These calculated values have been blurred a little, so none is exact

{"compound": "baddeleyite-type hafnium oxide", "system": "oxygen-site carbon complexed with oxygen-site carbon", "method": "approximate HSE", "remark": "a level of C_O–C_O may be missing", "pair binding energy ((C_O-C_O)′′ formed from C_O′ + C_O′, energy released on pairing) [eV]": 3.11}
{"compound": "4H-silicon carbide", "system": "carbon-site boron complexed with silicon-site germanium", "method": "approximate HSE", "pair binding energy (neutral defects, energy released on pairing) [eV]": 0.08}
{"compound": "alpha-alumina", "system": "aluminum-site hafnium complexed with a missing aluminum atom", "method": "approximate HSE", "remark": "v_Al can rearrange into a lower defect", "pair binding energy ((Hf_Al-v_Al)′ formed from Hf_Al• + v_Al′′, energy released on pairing) [eV]": 1.45}
{"compound": "monoclinic zirconia", "system": "zirconium-site germanium complexed with a native oxygen interstitial", "method": "approximate HSE", "pair binding energy ((Ge_Zr-O_i)•• formed from Ge_Zr× + O_i••, energy released on pairing) [eV]": 0.85}